compound; space group; theory; remark; result
RhGe on a GaAs(110) substrate; -; ML-r²SCAN; -; interfacial energy per unit area (γ_int) 0.95 J/m2
melt-quenched amorphous Y₂O₃-SrO-SiO₂ (30.2 mol% SrO and 11.1 mol% SiO₂, balance Y₂O₃); -; ML-HSE; a learned potential made the glass; estimated energy gap including band tails 4.72 eV
Pt(001) on PtSi(111); -; ML-r2SCAN+rVV10; this method failed a lab check; separation work 3.97 J/m2
monoclinic YSc₂Te₄(131); C2/m, #12; ML-r2SCAN+rVV10; -; E_surf 0.51 J/m2
orthorhombic La₃Zn₃Cu₄B₂Pt₂; Pnma, #62; ML-r²SCAN; -; compression modulus 101 GPa
Ibam V6Si5(011) on P21/m ZrS3(001); -; ML-r2SCAN+rVV10; this method failed a lab check; ideal work of separation (W_sep) 1.93 J/m2
cubic Li₃Mn₃O₈; P4₃32, #212; ML-DD-r2SCANH; -; estimated band gap 1.95 eV
YZn on an AlP(001) substrate; -; ML-r²SCAN; -; interfacial energy per unit area (γ_int) -0.67 J/m2